| Formula | Theory | Remark | Result |
|---|---|---|---|
| Cd0.0625Zn0.9375Te–Ga0.875In0.125Sb heterointerface on a (001) GaSb substrate | ML-HSE06 with spin–orbit coupling | this method failed a lab check | conduction band lineup (In0.125Ga0.875Sb measured from Zn0.9375Cd0.0625Te) -0.66 eV |
| AlSb0.4375As0.5625–Ga0.375Al0.625Sb heterointerface on a (001) InAs substrate | ML-HSE06 with spin–orbit coupling | this method failed a lab check | conduction band lineup (Al0.625Ga0.375Sb measured from AlAs0.5625Sb0.4375) 0.39 eV |
| Ga0.25In0.75As–Ga0.75In0.25P heterointerface on a (110) In0.25Al0.75As substrate | ML-HSE06 with spin–orbit coupling | this method failed a lab check | conduction band lineup (In0.25Ga0.75P measured from In0.75Ga0.25As) 0.52 eV |
| AlSb/In0.125Ga0.875As on InP(001) | ML-HSE06 with spin–orbit coupling | this method failed a lab check | conduction band lineup (In0.125Ga0.875As measured from AlSb) -0.73 eV |
| Sn0.03125Si0.96875–Ge0.125Si0.875 heterointerface on a (001) Si0.25Ge0.75 substrate | ML-HSE06 with spin–orbit coupling | this method failed a lab check | conduction band lineup (Si0.875Ge0.125 measured from Si0.96875Sn0.03125) 0.03 eV |
| GaAs–Ga0.375Al0.625As heterointerface on a (110) Si0.25Ge0.75 substrate | ML-HSE06 with spin–orbit coupling | this method failed a lab check | conduction band lineup (Al0.625Ga0.375As measured from GaAs) 0.15 eV |
| Zn0.5Mg0.5Se0.75Te0.25–CdSe heterointerface on a (001) ZnSe substrate | ML-HSE06 with spin–orbit coupling | this method failed a lab check | conduction band lineup (CdSe measured from Zn0.5Mg0.5Se0.75Te0.25) -1.07 eV |
| In0.1875Al0.625Ga0.1875N–Ga0.8125In0.1875N heterointerface on a (0001) GaN substrate | ML-HSE06 with spin–orbit coupling | this method failed a lab check | conduction band lineup (In0.1875Ga0.8125N measured from In0.1875Al0.625Ga0.1875N) -0.68 eV |